ML-DFT-r2SCAN gives Sr2Pt4GeSb3 in #115 an imaginary part of the interband dielectric function at 1.5 eV of 17.3.
ML-DFT-r2SCAN gives KP in #19 a highest zone-centre LO frequency of 367 cm^-1.
ML-r²SCAN+rVV10 gives ZnBr2 in #137 a crystal density of 4.42 g cm⁻³.
ML-DFT-r2SCAN predicts that Ge11H10FN3O in #2 has a r2SCAN gap without SOC of 1.93 eV.
ML-DFT-r2SCAN predicts that Ce5Ba41 in #87 has a DOS(EF) of 0.94 per eV per atom.
ML-DFT-r2SCAN gives VO(PO4) in #33 a largest piezoelectric energy harvesting (PEH) figure of merit of 1.62 GPa.
ML-r²SCAN shifted to the HSE06 gap predicts that Sr3CaIrO6 in #167 has a birefringence in the long-wavelength limit of 0.35.
ML-DFT-r2SCAN predicts that Ca3MgIr2 in #123 has an imaginary part of the interband dielectric function at 1.5 eV of 18.0.
ML-DFT-r2SCAN gives Mg4PtRu5 in P-3m1 a volume-normalized absorption cross section of a small nanosphere in water (400–700 nm) of 14.5 μm²/μm³.
ML-r²SCAN+rVV10 predicts that Ba2InO4 in #11 has an average volume per atom of 18.5 Å^3/atom.
ML-r²SCAN+U and PBEsol+U predicts that PdCrSbO6 in P42nm has a largest piezoelectric energy harvesting (PEH) figure of merit of 0.09 GPa.
ML-DFT-r2SCAN gives CaInF4 in #1 a splitting of the top two valence bands of 2.016 eV.
ML-DFT-r2SCAN predicts that SrCuAuGa in #129 has a quasi-static Q_LSPR (−ε1/ε2) at 633 nm of 0.99.
ML-DFT-r2SCAN gives Sr2TaN3 in #63 a C44 of 42.2 GPa.
ML-r²SCAN+rVV10 gives Ba2Ca2BiSbO in #107 an energy of formation including the spin-orbit interaction of -1.86 eV/atom.
ML-DFT-r2SCAN gives Sr3Pd2Ag3 in #63 a maximum plasma frequency of 3.57 eV.